Surrogate-model predictions

Formula	Functional	Remark	Work of separation [J/m²]
Ba3SnO(100)/Sr3BiN(100)	surrogate r²SCAN+rVV10	this method failed a lab check: work of separation	1.1